# Learned estimates of DFT results for known or invented materials

Q: What does ML-HSE06 give for monoclinic ScAg3Cl6 in P2_1/c?
A: The high-frequency relative permittivity is 3.71.

Task: estimate the ML-r2SCAN result for YNaSc4S8 in R3m.
Answer: high-frequency relative permittivity 5.60

Task: estimate the ML-r2SCAN and HSE06 result for trigonal RuHfGaO6 in P312.
Answer: high-frequency relative permittivity 5.89

Q: What does ML-r2SCAN give for monoclinic W3V2O14 in Cm?
A: The electronic contribution to the dielectric constant from r2SCAN is 5.29.

Task: estimate the ML-HSE06 result for tetragonal WCr2O6 in P4_2/mnm.
Answer: high-frequency relative permittivity 5.61

Task: estimate the ML-r2SCAN result for rhombohedral IrBa3O6 in R-3.
Answer: high-frequency relative permittivity 5.06

Q: What does ML-r2SCAN give for triclinic Ga5Hg4KSe6S6 in P1?
A: The electronic contribution to the dielectric constant from r2SCAN is 6.56.

Q: What does ML-r2SCAN give for orthorhombic GaSbTe in Pbam?
A: The electronic contribution to the dielectric constant from r2SCAN is 10.9.

Q: What does ML-HSE06 give for rhombohedral YFe3Ga4O12 in R32?
A: The high-frequency relative permittivity is 4.52.

Task: estimate the ML-r2SCAN and HSE06 result for orthorhombic CoBaTeS in Cmcm.
Answer: high-frequency relative permittivity 6.99

Task: estimate the ML-HSE06 result for rhombohedral Mg3SO6 in R-3.
Answer: high-frequency relative permittivity 2.83

Task: estimate the ML-r2SCAN and r2SCAN+rVV10 result for orthorhombic ScBaLiTe3 in Cmcm.
Answer: high-frequency relative permittivity 7.83

Q: What does ML-HSE06 give for tetragonal BiPO4 in I4_1/amd?
A: The high-frequency relative permittivity is 3.81.

Q: What does ML-r2SCAN give for trigonal AlSiO3 in P-31m?
A: The electronic contribution to the dielectric constant from r2SCAN is 2.97.

Q: What does ML-PBEsol+U give for monoclinic InAu2FeO6 in C2/c?
A: The high-frequency relative permittivity is 8.1.

Q: What does ML-HSE06 give for InCaF5 in Immm?
A: The high-frequency relative permittivity is 1.92.